# A fitted model's guesses for possibly hypothetical materials (not calculations)

ML-r²SCAN with HSE06 band edges run on ZnInBO4 (space group Cmcm), Sn on In's site (remark: further charges may be stable) finished: (1+/0) donor level above the valence band = 3.4 eV
ML-HSE06 hybrid DFT run on ScVO4 (scandium vanadate) (space group I4_1/amd), substitutional fluorine impurity at the oxygen site (remark: further charges may be stable) finished: (1+/0) donor level above the valence band = 3.0 eV
ML-r²SCAN+rVV10 with HSE06 band edges run on Ba2GaSiP (space group P2_1/m), antisite gallium on the barium sublattice (remark: further charges may be stable) finished: (1+/0) donor level above the valence band = 0.3 eV
ML-r²SCAN with HSE06 band edges run on AgHg2AlS4 (space group I-42m), substitutional nitrogen impurity at the sulfur site (remark: further charges may be stable) finished: (1+/0) donor level above the valence band = 0.4 eV
ML-r²SCAN with HSE06 band edges run on La3CdAlTe7 (space group P63), La on Cd's site (remark: further charges may be stable) finished: (1+/0) donor level above the valence band = 1.7 eV
ML-r²SCAN with HSE06 band edges run on Hg2SnSiP4 (space group I-4), Sn vacancy (remark: further charges may be stable) finished: (1+/0) donor level above the valence band = 0.6 eV
ML-r²SCAN with HSE06 band edges run on ZnTiO3 (zinc metatitanate) (space group R3c), native zinc interstitial (remark: further charges may be stable) finished: (1+/0) donor level above the valence band = 3.9 eV
ML-r²SCAN with HSE06 band edges run on Mn2VCoO7 (space group P-1), Cl on O's site (remark: further charges may be stable) finished: (1+/0) donor level above the valence band = 1.5 eV